monolayer PbI2 on HfSiS was studied in ML-r2SCAN+rVV10 with HSE06 band edges (remark: this method failed a lab check), where its electron barrier height equals 0.48 eV.
1L MoS₂ contacted by PdBi₂ was studied in ML-r2SCAN+rVV10 with HSE06 band edges (remark: this method failed a lab check), where its electron barrier height equals 0.24 eV.